* BaCaAsF (space group P4/nmm), Ba_Ca, at the defect's most favorable μ limit: ML-r2SCAN with HSE06 band edges (remark: further charges may be stable) formation energy with Fermi level in mid gap 0.88 eV
* silver copper oxide AgCu3O2 (space group R-3m), H_i, at the defect's most favorable μ limit: ML-r2SCAN with HSE06 band edges (remark: further charges may be stable) formation energy with Fermi level in mid gap 1.40 eV
* ZnIn2TeSe3 (space group P1), Bi on Te's site, in the growth that favours it most: ML-r2SCAN+rVV10 with HSE06 band edges (remark: further charges may be stable) formation energy with Fermi level in mid gap 1.36 eV
* calcium gallium sulfide CaGa2S4 (space group Fddd), Si_Ga, at the defect's most favorable μ limit: ML-r2SCAN with HSE06 band edges (remark: further charges may be stable) formation energy with Fermi level in mid gap 0.27 eV
* Hf(SeO4)2 (space group P-3m1), V_O, at the defect's most favorable μ limit: ML-r2SCAN with HSE06 band edges (remark: further charges may be stable) formation energy with Fermi level in mid gap 0.82 eV
* MgCdS2 (space group Cm), interstitial H, in the growth that favours it most: ML-r2SCAN+rVV10 with HSE06 band edges (remark: further charges may be stable) formation energy with Fermi level in mid gap 1.51 eV
* Na6TeO6 (space group P2_1/c), V_Te, at the defect's most favorable μ limit: ML-r2SCAN with HSE06 band edges (remark: further charges may be stable) formation energy with Fermi level in mid gap 7.28 eV
* indium phosphide InP (space group F-43m), Sn_In, at the defect's most favorable μ limit: ML-r2SCAN+rVV10 with HSE06 band edges (remark: further charges may be stable) formation energy with Fermi level in mid gap -0.08 eV